According to ML-r2SCAN meta-GGA, trigonal Rh5Ni15Zn16Al4 (P-3m1) has an ε2 at 0.5 eV excluding the intraband (Drude) term of 71. At the ML-r2SCAN meta-GGA level, Zr4Ru3Rh (Pmmm) shows an ε2 at 0.5 eV excluding the intraband (Drude) term of 57. According to ML-r2SCAN meta-GGA, monoclinic Ni2Ba3As4 (C2/m) has an ε2 at 0.5 eV excluding the intraband (Drude) term of 18.4. At the ML-r2SCAN meta-GGA level, orthorhombic Al6ZnAu2 (Immm) shows an ε2 at 0.5 eV excluding the intraband (Drude) term of 51. At the ML-r2SCAN+rVV10 level, orthorhombic Ta8AgTe8RuPt4 (Fmmm) shows an ε2 at 0.5 eV excluding the intraband (Drude) term of 22.0. According to ML-r2SCAN meta-GGA, orthorhombic Bi5Sn3In8AlTi5 (Cmcm) has an ε2 at 0.5 eV excluding the intraband (Drude) term of 80. According to ML-r2SCAN meta-GGA, PdGe2P3 (Imm2) has an ε2 at 0.5 eV excluding the intraband (Drude) term of 9.0. According to ML-r2SCAN meta-GGA, cubic Ga16Al8As21N3 (F-43m) has an ε2 at 0.5 eV excluding the intraband (Drude) term of 3.49. According to ML-r2SCAN meta-GGA, orthorhombic Mo2Co4In4Mn3Ti8 (Amm2) has an ε2 at 0.5 eV excluding the intraband (Drude) term of 63. At the ML-r2SCAN+rVV10 level, monoclinic Bi2Na (C2/m) shows an ε2 at 0.5 eV excluding the intraband (Drude) term of 38.0. At the ML-r2SCAN meta-GGA level, orthorhombic Au4LaSi (Cmcm) shows an ε2 at 0.5 eV excluding the intraband (Drude) term of 78. According to ML-r2SCAN+rVV10, rhombohedral MnLa3Ba3Ge8 (R-3m) has an ε2 at 0.5 eV excluding the intraband (Drude) term of 28.4. At the ML-r2SCAN+rVV10 level, monoclinic Sn3V12GeS25 (Cm) shows an ε2 at 0.5 eV excluding the intraband (Drude) term of 13.4. At the ML-r2SCAN meta-GGA level, NiPt6 (Cmcm) shows an ε2 at 0.5 eV excluding the intraband (Drude) term of 163. At the ML-r2SCAN meta-GGA level, tetragonal La2Rh3GeSn4 (P-4m2) shows an ε2 at 0.5 eV excluding the intraband (Drude) term of 62. At the ML-r2SCAN meta-GGA level, Al2Re2O9 (Cmc21) shows an ε2 at 0.5 eV excluding the intraband (Drude) term of 11.1. At the ML-r2SCAN meta-GGA level, monoclinic GeGa5Al6 (C2/m) shows an ε2 at 0.5 eV excluding the intraband (Drude) term of 198. According to ML-r2SCAN meta-GGA, monoclinic TiZr2Ca3As6 (C2/m) has an ε2 at 0.5 eV excluding the intraband (Drude) term of 3.25. At the ML-r2SCAN meta-GGA level, Sr4In7NiSnIr3 (Amm2) shows an ε2 at 0.5 eV excluding the intraband (Drude) term of 64. According to ML-r2SCAN meta-GGA, tetragonal RhNi4Zr5 (P4/mmm) has an ε2 at 0.5 eV excluding the intraband (Drude) term of 89. At the ML-r2SCAN meta-GGA level, tetragonal LaGeSe (P4/nmm) shows an ε2 at 0.5 eV excluding the intraband (Drude) term of 8.3. According to ML-r2SCAN+rVV10, hexagonal Ta4TiSe8 (P6_3/mmc) has an ε2 at 0.5 eV excluding the intraband (Drude) term of 18.1. At the ML-r2SCAN+rVV10 level, trigonal LaSr2Ba3Te6 (P-31m) shows an ε2 at 0.5 eV excluding the intraband (Drude) term of 0.77. According to ML-r2SCAN meta-GGA, cubic SnInPd (F-43m) has an ε2 at 0.5 eV excluding the intraband (Drude) term of 34.7. According to ML-r2SCAN meta-GGA, monoclinic Cr3Al9Sc (C2/m) has an ε2 at 0.5 eV excluding the intraband (Drude) term of 74. According to ML-r2SCAN meta-GGA, monoclinic Cu2CoCa2 (C2/c) has an ε2 at 0.5 eV excluding the intraband (Drude) term of 64. At the ML-r2SCAN meta-GGA level, monoclinic Bi3Pd3Ca (C2/m) shows an ε2 at 0.5 eV excluding the intraband (Drude) term of 72. According to ML-r2SCAN+rVV10, orthorhombic IrPd2S6 (Pbcn) has an ε2 at 0.5 eV excluding the intraband (Drude) term of 24.0. According to ML-r2SCAN meta-GGA, tetragonal Al4CuCo3 (P4/mmm) has an ε2 at 0.5 eV excluding the intraband (Drude) term of 44.1. According to ML-r2SCAN meta-GGA, cubic InVNbZr (F-43m) has an ε2 at 0.5 eV excluding the intraband (Drude) term of 34.4. According to ML-r2SCAN+rVV10, triclinic Ag2AsSeS4 (P1) has an ε2 at 0.5 eV excluding the intraband (Drude) term of 9.5. According to ML-r2SCAN meta-GGA, tetragonal CuPt9Ta2 (P4/mmm) has an ε2 at 0.5 eV excluding the intraband (Drude) term of 27.9.